These calculated values have been blurred a little, so none is exact

{"compound": "zircon, ZrSiO4", "system": "interstitial H next to interstitial H", "method": "approximate HSE06", "binding energy (positive if they attract) (H_i(-1) + H_i(+1) → H_i–H_i(0)) [eV]": 1.72}
{"compound": "In0.5Ga0.5As, with In and Ga in alternate (001) planes (the real alloy is mostly random)", "system": "first-neighbour pair formed by Zn occupying one Ga site and Te on the As sublattice", "method": "approximate HSE06", "energy lowering upon pairing, Te_As(+1) + Zn_Ga(-1) → Te_As–Zn_Ga(0) [eV]": 0.46}
{"compound": "Hf0.5Zr0.5O2 in hafnia's polar orthorhombic form, with Hf and Zr in alternate (001) planes", "system": "O vacancy beside Y on the Zr site", "method": "approximate HSE06", "binding energy (positive if they attract) (Y_Zr(-1) + v_O(-2) → Y_Zr–v_O(-3)) [eV]": -0.14}
{"compound": "α-quartz SiO2", "system": "B_Si substitutional defect next to one Na atom in an interstitial position", "method": "approximate HSE06", "binding energy (positive if they attract) (Fermi level at mid-gap) [eV]": 1.33}
{"compound": "diamond cubic Si", "space_group": "Fd-3m", "system": "nearest-neighbor pair of a N_Si substitution and bismuth at a silicon site", "method": "approximate HSE06", "binding energy for E_F pinned at the conduction band's bottom [eV]": 1.68}
{"compound": "4H-SiC", "space_group": "P63mc", "system": "aluminum at a silicon site next to a scandium atom occupying a silicon site", "method": "approximate HSE06", "binding energy of the complex formed via Al_Si(-1) + Sc_Si(-1) → Al_Si–Sc_Si(-2) [eV]": 0}
{"compound": "sinoite (Si2N2O)", "system": "N on O's site next to a vacancy of O", "method": "approximate HSE06", "energy gain upon N_O(-1) + v_O(-1) → N_O–v_O(-2) [eV]": -0.4}
{"compound": "monoclinic ZrO2", "system": "complex of a single Mg atom replacing Zr and a single F interstitial at nearest-neighbour separation", "method": "approximate HSE06", "remark": "Mg_Zr–F_i(-1) can rearrange into a lower defect; Mg_Zr–F_i can rearrange into a lower defect; the host may rearrange around Mg_Zr(+2); F_i(+1) can rearrange into a lower defect; F_i can rearrange into a lower defect", "binding energy (positive if they attract) (Fermi level at the host's own trapped hole's level) [eV]": -0.61}
{"compound": "sapphire (Al2O3)", "system": "1NN complex of substitutional N on the O site with N on the O sublattice", "method": "approximate HSE06", "binding energy of the +2 complex [eV]": 3.04}
{"compound": "A-type La2O3", "system": "Ge_La substitution next to substitutional silicon on the lanthanum sublattice", "method": "approximate HSE06", "binding energy, neutral complex from neutral partners [eV]": 2.57}
{"compound": "crystalline InGaZnO4, with Ga and Zn ordered in rows", "system": "nearest-neighbor pair of a Ga vacancy and substitutional W on the In sublattice", "method": "approximate HSE06", "remark": "W_In–v_Ga can rearrange into a lower defect; W_In(+3) may not be converged; the host may rearrange around v_Ga(0); v_Ga can rearrange into a lower defect", "binding energy evaluated at the valence band's top [eV]": -0.05}
{"compound": "diamond-cubic Ge", "system": "nearest-neighbor pair of a B atom occupying a Ge site and B substituting for Ge", "method": "approximate HSE06", "association energy for B_Ge(-1) + B_Ge(-1) → B_Ge–B_Ge(-2) [eV]": -0.48}